Estimated by a model fitted to DFT

{"formula": "cubic LaB6(111)/face-centered cubic Pb(111) interface", "xc": "surrogate r²SCAN+rVV10", "ideal work of separation (W_sep) [J m-2]": 0.91}
{"formula": "P63/mmc Zr(10-11) on P-6m2 WC(11-20)", "xc": "surrogate r²SCAN+rVV10", "ideal work of separation (W_sep) [J m-2]": 4.79}
{"formula": "K(110) on AlN(10−10) (wurtzite structure)", "xc": "surrogate r²SCAN+rVV10", "remark": "this method failed its lab check", "separation work [J m-2]": 0.83}
{"formula": "IrO2(101)–Ir(111) interface", "xc": "surrogate r²SCAN+rVV10", "remark": "this method has passed no lab check, and failed one on pairs that react", "separation work [J m-2]": 2.78}
{"formula": "I4/mcm Cr5B3(101) on F-43m ZnS(110)", "xc": "surrogate r²SCAN+rVV10", "remark": "this method failed a lab check: work of separation", "ideal work of separation (W_sep) [J m-2]": 2.17}
{"formula": "tetragonal Ti2N(110)/face-centered cubic Au(100) interface", "xc": "surrogate r²SCAN+rVV10", "ideal work of separation (W_sep) [J m-2]": 4.42}
{"formula": "cubic ZnSe(110)/cubic HgF2(110) interface", "xc": "surrogate r²SCAN+rVV10", "ideal work of separation (W_sep) [J m-2]": 1.44}
{"formula": "trigonal NiTe2(0001)/orthorhombic Ni3B(010) interface", "xc": "surrogate r²SCAN+rVV10", "ideal work of separation (W_sep) [J m-2]": 2.78}